Machine-learning estimates, not calculations

[ML-predicted r2SCAN] HfSiO4 (I41/amd), interstitial B diffusion, zircon-type, charge +1: migration energy = 1.33 eV
[surrogate r2SCAN] monoclinic ZrO2, Na interstitial in charge state +1: migration barrier = 2.32 eV
[estimated HSE06] wurtzite BeO, As_i with charge 0: migration barrier = 0.99 eV
[ML-estimated HSE06] 4H-SiC, Cu atom at an interstitial site [0]: migration barrier = 1.24 eV
[ML-estimated r2SCAN] HfO2, +1 state of mobile interstitial Fe, monoclinic: diffusion barrier = 2.86 eV
[ML-estimated r2SCAN] rutile SnO2, Mn(i) carrying total charge 0: migration barrier = 0.36 eV
[ML-r2SCAN] In2O3 (Ia-3), Cu migration by the vacancy mechanism, bixbyite, on In's site, paired with a vacancy of In, charge -5: migration barrier = 1.86 eV
[surrogate HSE06] diamond, S_i [+2]: activation energy for migration = 2.88 eV
[surrogate r2SCAN] Hf0.5Zr0.5O2 in hafnia's polar orthorhombic form, with Hf and Zr in alternate (001) planes, Cr in interstitial configuration in charge state +6: migration enthalpy = 2.28 eV
[surrogate r2SCAN] LiTaO3, +2 state of Sn interstitial, rhombohedral: kinetic barrier to long-range diffusion = 1.53 eV
[estimated r2SCAN] WSe2 (P63/mmc), Ni interstitial [+2], bulk 2H: diffusion barrier = 1.14 eV
[ML-r2SCAN] YF3, +4 state of diffusing Sn interstitials, orthorhombic: migration barrier = 2.18 eV
[surrogate r2SCAN] BN (P63/mmc), La_int with charge +3, hexagonal: migration barrier = 0.8 eV
[ML-estimated HSE06] θ-Al2O3, interstitial Co atom in the +2 charge state: migration energy = 0.46 eV
[estimated HSE06] TiO2 (P42/mnm), Co interstitial carrying total charge +1, rutile: migration barrier = 0.83 eV
[estimated r2SCAN] SiO2, F_int in the +1 charge state, α-quartz: hopping barrier for long-range diffusion = 1.12 eV
[ML-r2SCAN] bixbyite Sc2O3, interstitial Re with charge +1: activation energy for migration = 2.18 eV
[ML-predicted r2SCAN] fluorite CaF2, Pt interstitial in the 0 charge state: rate-limiting migration barrier = 0.97 eV
[ML-predicted r2SCAN] zinc-blende GaSb, Br(i) with charge -1: long-range migration barrier = 0.97 eV
[ML-predicted r2SCAN] GeO2 (P42/mnm), vacancy-mediated W diffusion, rutile, on Ge's site, paired with a vacancy of Ge, charge -2: kinetic barrier to long-range diffusion = 3.38 eV
[ML-predicted r2SCAN] bixbyite Y2O3, P in interstitial configuration with charge +5: energy barrier for diffusion (excluding formation) = 2.65 eV
[surrogate r2SCAN] CdTe (F-43m), +4 state of Ru_int, zinc-blende: migration energy = 1.3 eV
[surrogate r2SCAN] ZnSe (F-43m), manganese migration by the interstitial mechanism, zinc-blende, charge +2: kinetic barrier to long-range diffusion = 0.61 eV
[ML-predicted r2SCAN] Ge (Fd-3m), Cl migration by the interstitial mechanism, diamond-cubic, charge -1: kinetic barrier to long-range diffusion = 1.23 eV
[surrogate r2SCAN] NiSi (Pnma), Sn_Si bound to a nearest-neighbour Si vacancy, orthorhombic: migration barrier = 1.98 eV
[ML-r2SCAN] Mo, Na_Mo–V_Mo complex, bcc: migration barrier = 1.58 eV
[surrogate r2SCAN] Si (Fd-3m), interstitial Fe atom in the +3 charge state, diamond-cubic: hopping barrier for long-range diffusion = 0.85 eV
[estimated HSE06] Ga2O3 (C2/m), interstitial P atoms with charge +1, β-phase: migration barrier = 1 eV
[ML-r2SCAN] GaAs, C_As + V_As complex, q = 0, zinc-blende: long-range migration barrier = 2.59 eV
[ML-r2SCAN] zinc-blende AlAs, vacancy-assisted Cl on As sites (with V_As) in charge state +3: migration barrier = 2.72 eV